Rough figures, taken from calculations and perturbed at random.

Q: What is the approximate HSE06 E_b (positive = bound) for p-type limit, E_F = E_v for substitutional Se adjacent to the Ni interstitial (Se(Si)–Ni(i)) in diamond cubic silicon (Fd-3m, cubic)? A: about -0.3 eV.
[approximate r2SCAN] The E_b (positive = bound) for La(Hf) (q = -1) + Ta(Hf) (q = 0) → (La(Hf)-Ta(Hf)) (q = -1) for La replacing Hf adjacent to Ta replacing Hf (La(Hf)–Ta(Hf)) in baddeleyite-type hafnium oxide is about 0.0 eV.
Density functional theory with approximate HSE06 puts the E_b (positive = bound) for p-type limit, E_F = E_v for B on Si's site next to P on Si's site in HfSiO4 (I41/amd) at -0.47 eV.
With exchange and correlation described by approximate r2SCAN, the E_b (positive = bound) for Ca(Ga) (q = -1) + Li(i) (q = +1) → (Ca(Ga)-Li(i)) (q = 0) for Ca replacing Ga adjacent to the Li interstitial (Ca(Ga)–Li(i)) in wurtzite gallium nitride is 0.33 eV.
With approximate r2SCAN, the E_b (positive = bound) for F(O) (q = +1) + V(O) (q = +2) → (F(O)-V(O)) (q = +3) for F replacing O adjacent to an O monovacancy (F(O)–V(O)) in cubic scandium oxide (Ia-3, cubic) is -0.52 eV.
The E_b (positive = bound) for p-type limit, E_F = E_v that approximate HSE06 assigns to Ga replacing Sn adjacent to Nb replacing Sn (Ga(Sn)–Nb(Sn)) in rutile tin dioxide (P42/mnm, tetragonal) is 0.15 eV.
Using approximate HSE06, we find that the E_b (positive = bound) for Al(Ti) (q = -1) + H(i) (q = +1) → (Al(Ti)-H(i)) (q = 0) for Al on Ti's site next to interstitial H in anatase TiO2 (I41/amd) is about 0.1 eV.
Going by approximate HSE06, the E_b (positive = bound) for H(i) (q = -1) + H(i) (q = +1) → (H(i)-H(i)) (q = 0) for the H interstitial adjacent to the H interstitial (H(i)–H(i)) in diamond-cubic germanium (Fd-3m, cubic) should be 1.85 eV.
Approximate PBE0 | P replacing Si adjacent to the H interstitial (P(Si)–H(i)) in beta-silicon nitride | E_b (positive = bound) for P(Si) (q = -1) + H(i) (q = -1) → (P(Si)-H(i)) (q = -2) | 1.0 eV
Within approximate HSE06, the E_b (positive = bound) for p-type limit, E_F = E_v for Mg on Al's site next to a vacancy of Al in alpha-Al2O3 (R-3c) (remark: Mg_Al–v_Al(+2) can rearrange into a lower defect; the host may rearrange around Mg_Al–v_Al(+2); Mg_Al–v_Al can rearrange into a lower defect; v_Al(+3) can rearrange into a lower defect; the host may rearrange around v_Al(+3); v_Al can rearrange into a lower defect) comes to 0.5 eV.
The approximate PBE0 E_b (positive = bound) for N(O) (q = -1) + H(i) (q = -1) → (N(O)-H(i)) (q = -2) for N on O's site next to interstitial H in cubic Sc2O3 (Ia-3) is -0.03 eV.
The approximate HSE06 E_b (positive = bound) for Fermi level at the host's own trapped hole's level for F replacing O adjacent to Si replacing Ge (F(O)–Si(Ge)) in quartz-type germanium dioxide is about -0.10 eV.
